TaRhGe [F-43m], Ta migration by the vacancy mechanism, charge: -2, path: the easiest
functional: ML-r2SCAN+rVV10 on a learned potential's paths
migration barrier: 2.51 eV

NiGa2YSb [P-4], Ga diffusing interstitially, path: the easiest
functional: ML-r2SCAN on a learned potential's paths
migration barrier: 0.37 eV

Co2Nb [P6222], Co vacancy (V_Co) diffusion, path: the easiest
functional: ML-r2SCAN on a learned potential's paths
migration barrier: 1.06 eV

Hf4CaN5 [I4/m], N vacancy (V_N) diffusion, path: the easiest
functional: ML-r2SCAN on a learned potential's paths
migration barrier: 3.12 eV

LiMgNi2Pt3O10 [I4/m], Pt migration by the vacancy mechanism, charge: 2, path: the easiest
functional: ML-r2SCAN+U on a learned potential's paths
migration barrier: 2.05 eV

CdAs2 [P43212], Cd migration by the vacancy mechanism, charge: 2, path: the easiest
functional: ML-r2SCAN on a learned potential's paths
migration barrier: 0.72 eV

PuO(OH) [P21/m], Pu migration by the vacancy mechanism, charge: 2, path: the easiest
functional: ML-HSE06 on a learned potential's paths
migration barrier: 2.36 eV

Cu [I4/mmm], Cu migration by the vacancy mechanism, path: the easiest
functional: ML-r2SCAN on a learned potential's paths
migration barrier: 0.74 eV

BaLa3S4 [P63/mmc], Ba migration by the interstitial mechanism, path: the easiest
functional: ML-r2SCAN+rVV10 on a learned potential's paths
migration barrier: 0.65 eV

YScO3 [Pnma], O migration by the vacancy mechanism, charge: -2, path: the easiest
functional: ML-r2SCAN on a learned potential's paths
migration barrier: 0.53 eV

CsAcS2 [P63/mmc], S migration by the vacancy mechanism, charge: -2, path: the easiest
functional: ML-HSE06 on a learned potential's paths
migration barrier: 1.15 eV

Mn2Ba2OS2F2 [I4/mmm], F diffusing interstitially, ion charge: -1, path: the easiest
functional: ML-HSE06 on a learned potential's paths
migration barrier: 0.32 eV

InGa2AlO6 [Pbca], Al migration by the vacancy mechanism, charge: 2, path: the easiest
functional: ML-r2SCAN on a learned potential's paths
migration barrier: 2.52 eV

YGa31O48 [P1], Y migration by the vacancy mechanism, charge: -1, path: the easiest
functional: ML-HSE06 on a learned potential's paths
migration barrier: 3.00 eV

ZrTiSe2 [P4/mmm], Se migration by the vacancy mechanism, path: the easiest
functional: ML-r2SCAN on a learned potential's paths
migration barrier: 1.26 eV

GaMgBO4 [Imma], Ga vacancy (V_Ga) diffusion, ion charge: 2, path: the easiest
functional: ML-HSE06 on a learned potential's paths
migration barrier: 1.24 eV

A-type Sc2O3, Sc vacancy (V_Sc) diffusion, ion charge: 3, path: the easiest
functional: ML-r2SCAN on a learned potential's paths
migration barrier: 1.95 eV

GaZr4Si7 [I212121], Si vacancy (V_Si) diffusion, path: the easiest
functional: ML-r2SCAN on a learned potential's paths
migration barrier: 0.46 eV

TaScO4 [P2/c], O vacancy (V_O) diffusion, ion charge: -2, path: the easiest
functional: ML-HSE06 on a learned potential's paths
migration barrier: 1.17 eV

YB [Cmcm], B diffusing interstitially, path: the easiest
functional: ML-r2SCAN on a learned potential's paths
migration barrier: 0.90 eV

Mn4Sr7O15 [P21/c], O vacancy (V_O) diffusion, path: the easiest
functional: ML-r2SCAN on a learned potential's paths
migration barrier: 0.78 eV

HSc3Ti4O12 [I4mm], O vacancy (V_O) diffusion, ion charge: -2, path: the easiest
functional: ML-r2SCAN on a learned potential's paths
migration barrier: 0.79 eV

Rh2FeSe4 [Cm], Rh vacancy (V_Rh) diffusion, path: the easiest
functional: ML-r2SCAN+rVV10 on a learned potential's paths
migration barrier: 1.57 eV

Cr2Li2O7 [C2/m], Li vacancy (V_Li) diffusion, ion charge: 2, path: the easiest
functional: ML-r2SCAN+U on a learned potential's paths
migration barrier: 0.74 eV

In5Ba3 [Cmcm], In diffusing interstitially, path: the easiest
functional: ML-r2SCAN on a learned potential's paths
migration barrier: 0.43 eV

GaLaO3 [P21212], O vacancy (V_O) diffusion, ion charge: -2, path: the easiest
functional: ML-HSE06 on a learned potential's paths
migration barrier: 0.33 eV

Sn4KCs3P4 [P63mc], Cs diffusing interstitially, ion charge: 3, path: the easiest
functional: ML-r2SCAN+rVV10 on a learned potential's paths
migration barrier: 0.26 eV

C14H8Cl2N2O [P-1], Cl vacancy (V_Cl) diffusion, ion charge: 2, path: the easiest
functional: ML-r2SCAN on a learned potential's paths
migration barrier: 0.94 eV

RuMgO4 [P2/c], Mg diffusing interstitially, ion charge: 2, path: the easiest
functional: ML-HSE06 on a learned potential's paths
migration barrier: 0.62 eV

Ag2KPS4 [I-42m], P vacancy (V_P) diffusion, ion charge: 1, path: the easiest
functional: ML-HSE06 on a learned potential's paths
migration barrier: 1.24 eV

Zn15HfTb4 [R-3m], Zn vacancy (V_Zn) diffusion, path: the easiest
functional: ML-r2SCAN on a learned potential's paths
migration barrier: 0.45 eV

Ge2Te3 [C2], Te migration by the vacancy mechanism, charge: -2, path: the easiest
functional: ML-r2SCAN on a learned potential's paths
migration barrier: 0.69 eV